Rough figures, taken from calculations and perturbed at random

wurtzite GaN, C$_{\mathrm{N}}$-F$_{\mathrm{N}}$ by approximate hybrid DFT (HSE06) => pair binding energy for (C$_{\mathrm{N}}$–F$_{\mathrm{N}}$) (q = +1) formed from C$_{\mathrm{N}}$ (q = -1) + F$_{\mathrm{N}}$ (q = +2) (positive means attraction) 1.47 eV
ferroelectric orthorhombic HfO$_{2}$, C$_{\mathrm{O}}$-Sr$_{\mathrm{Hf}}$ by approximate hybrid DFT (HSE06) (remark: C_O–Sr_Hf(+5) has rearranged away from the named sites; C_O–Sr_Hf(+5) may not be converged; the host may rearrange around C_O(+6); C_O(+6) may not be converged) => pair binding energy for (C$_{\mathrm{O}}$–Sr$_{\mathrm{Hf}}$) (q = +5) formed from C$_{\mathrm{O}}$ (q = +6) + Sr$_{\mathrm{Hf}}$ (q = -1) (positive means attraction) 1.83 eV
wurtzite AlN (P6$_{3}$mc, no. 186), Be$_{\mathrm{Al}}$-Be$_{\mathrm{Al}}$ by approximate hybrid DFT (HSE06) => pair binding energy for Fermi level at the conduction band minimum (positive means attraction) -0.99 eV
4H-SiC (P6$_{3}$mc, no. 186), gallium dopant on a silicon site adjacent to a vanadium dopant on a silicon site by approximate hybrid DFT (HSE06) => pair binding energy for (Ga$_{\mathrm{Si}}$–vanadium$_{\mathrm{Si}}$) (q = -2) formed from Ga$_{\mathrm{Si}}$ (q = -1) + vanadium$_{\mathrm{Si}}$ (q = -1) (positive means attraction) -0.94 eV